Td-MoTe2 contact to WSi2N4 monolayer
functional: ML-r²SCAN+rVV10 with HSE06 band edges
remark: this method failed a lab check
electron barrier: 1.68 eV

NiSi2(110) contact to PdS2 monolayer
functional: ML-r²SCAN+rVV10 with HSE06 band edges
remark: this method failed a lab check
electron barrier: 0.68 eV

Cd(10-10) contact to Bi2Se3 monolayer
functional: ML-r²SCAN+rVV10 with HSE06 band edges
remark: this method failed a lab check
electron barrier: -0.84 eV

Ir(110) contact to PbI2 monolayer
functional: ML-r²SCAN+rVV10 with HSE06 band edges
remark: this method failed a lab check
electron barrier: 0.57 eV

In(001) contact to PtSe2 monolayer
functional: ML-r²SCAN+rVV10 with HSE06 band edges
remark: this method failed a lab check
electron barrier: 0.69 eV

Sn(100) contact to ZrS2 monolayer
functional: ML-r²SCAN+rVV10 with HSE06 band edges
remark: this method failed a lab check
electron barrier: 0.32 eV

In(101) contact to GeSe monolayer
functional: ML-r²SCAN+rVV10 with HSE06 band edges
remark: this method failed a lab check
electron barrier: 0.72 eV

Pd(111) contact to phosphorene monolayer
functional: ML-r²SCAN+rVV10 with HSE06 band edges
remark: this method failed a lab check
electron barrier: 0.50 eV

Ta2Se contact to PbI2 monolayer
functional: ML-r²SCAN+rVV10 with HSE06 band edges
remark: this method failed a lab check
electron barrier: -0.31 eV

Bi(0001) contact to HfS2 monolayer
functional: ML-r²SCAN+rVV10 with HSE06 band edges
remark: this method failed a lab check
electron barrier: 0.23 eV

NiSi2(110) contact to WSSe monolayer (Se side down)
functional: ML-r²SCAN+rVV10 with HSE06 band edges
remark: this method failed a lab check
electron barrier: 1.45 eV

monolayer GeSe on Ni(100)
functional: ML-r²SCAN+rVV10 with HSE06 band edges
remark: this method failed a lab check
electron barrier: 0.80 eV

Fe(110) contact to arsenene monolayer
functional: ML-r²SCAN+rVV10 with HSE06 band edges
remark: this method failed a lab check
electron barrier: 0.79 eV

W(100) contact to GaTe monolayer
functional: ML-r²SCAN+rVV10 with HSE06 band edges
remark: this method failed a lab check
electron barrier: 1.20 eV

PdTe2 contact to SnSe2 monolayer
functional: ML-r²SCAN+rVV10 with HSE06 band edges
remark: this method failed a lab check
electron barrier: 0.17 eV

Ta(110) contact to GaSe monolayer
functional: ML-r²SCAN+rVV10 with HSE06 band edges
remark: this method failed a lab check
electron barrier: 1.61 eV

Hf(0001) contact to ZrS3 monolayer
functional: ML-r²SCAN+rVV10 with HSE06 band edges
remark: this method failed a lab check
electron barrier: -0.02 eV

ZrSiS contact to PtS2 monolayer
functional: ML-r²SCAN+rVV10 with HSE06 band edges
remark: this method failed a lab check
electron barrier: 0.72 eV

Y(10-10) contact to GaTe monolayer
functional: ML-r²SCAN+rVV10 with HSE06 band edges
remark: this method failed a lab check
electron barrier: 1.23 eV

TiSe2 contact to phosphorene monolayer
functional: ML-r²SCAN+rVV10 with HSE06 band edges
remark: this method failed a lab check
electron barrier: 1.27 eV

Al(100) contact to BiOBr monolayer
functional: ML-r²SCAN+rVV10 with HSE06 band edges
remark: this method failed a lab check
electron barrier: -0.30 eV

graphite contact to WSSe monolayer (Se side down)
functional: ML-r²SCAN+rVV10 with HSE06 band edges
remark: this method failed a lab check
electron barrier: 1.21 eV

Td-WTe2 contact to GeSe monolayer
functional: ML-r²SCAN+rVV10 with HSE06 band edges
remark: this method failed a lab check
electron barrier: 1.45 eV

Tl(0001) contact to ZrSe2 monolayer
functional: ML-r²SCAN+rVV10 with HSE06 band edges
remark: this method failed a lab check
electron barrier: 0.21 eV

monolayer Bi2Te3 on AuIn2(111)
functional: ML-r²SCAN+rVV10 with HSE06 band edges
remark: this method failed a lab check
electron barrier: -0.75 eV

Au(110) contact to HfSe2 monolayer
functional: ML-r²SCAN+rVV10 with HSE06 band edges
remark: this method failed a lab check
electron barrier: 0.23 eV

Cu(100) contact to WSSe monolayer (Se side down)
functional: ML-r²SCAN+rVV10 with HSE06 band edges
remark: this method failed a lab check
electron barrier: 0.86 eV

TaSe2 contact to SnS2 monolayer
functional: ML-r²SCAN+rVV10 with HSE06 band edges
remark: this method failed a lab check
electron barrier: 0.65 eV

monolayer PtSe2 on Sb(0001)
functional: ML-r²SCAN+rVV10 with HSE06 band edges
remark: this method failed a lab check
electron barrier: 0.41 eV

Ru(10-11) contact to TiS3 monolayer
functional: ML-r²SCAN+rVV10 with HSE06 band edges
remark: this method failed a lab check
electron barrier: 0.03 eV

Ir(111) contact to PdSe2 monolayer
functional: ML-r²SCAN+rVV10 with HSE06 band edges
remark: this method failed a lab check
electron barrier: 1.06 eV

ZrSiS contact to WSe2 monolayer
functional: ML-r²SCAN+rVV10 with HSE06 band edges
remark: this method failed a lab check
electron barrier: 1.35 eV